Machine-learning estimates, not calculations

tetragonal YB4 (100)/antifluorite Ir2P (111) junction by estimated r2SCAN+rVV10 → work of separation per unit area 3.4 J/m^2
P4/nmm BaHBr(001) on Fm-3m SrTe(100) by estimated r2SCAN+rVV10 → work of separation per unit area 0.6 J/m^2
Cmcm HfTe5(010) on P63/m LaBr3(10-10) by estimated r2SCAN+rVV10 (remark: this method failed a lab check: work of separation) → work of separation per unit area 0.2 J/m^2
Fm-3m Ag(111) on I4/mcm Zr2Ni(211) by estimated r2SCAN+rVV10 → work of separation per unit area 2.7 J/m^2
BaO (110) (rock salt structure) with a Ga (010) overlayer by estimated r2SCAN+rVV10 (remark: this method failed a lab check: a work of adhesion's change between two substrates) → interface separation energy 1.3 J/m^2
MAX-phase Ti2AlN (0001)/hexagonal SrPd5 (0001) junction by estimated r2SCAN+rVV10 → work of separation per unit area 5.3 J/m^2
hexagonal Cr2AlC (10-10)/SnSe (010) (Cmcm) junction by estimated r2SCAN+rVV10 (remark: this method failed a lab check: work of separation) → work of separation per unit area 0.9 J/m^2
Pm-3n V3Ge(111) on P63/mmc Hf2S(10-10) by estimated r2SCAN+rVV10 → work of separation per unit area 3.2 J/m^2
Pbcm PbO(100) on P42/mnm TiO2(101) by estimated r2SCAN+rVV10 → work of separation per unit area 0.4 J/m^2
fcc Ag (110)/orthorhombic BiTi8O7 (010) junction by estimated r2SCAN+rVV10 → work of separation per unit area 1.6 J/m^2
Fd-3m SrPd2(110) on Ia-3 Y2O3(110) by estimated r2SCAN+rVV10 (remark: this method failed a lab check: work of separation) → work of separation per unit area 1.4 J/m^2
orthorhombic PtSi (100)/hexagonal LiO (0001) junction by estimated r2SCAN+rVV10 (remark: this method failed a lab check: work of separation) → work of separation per unit area 2 J/m^2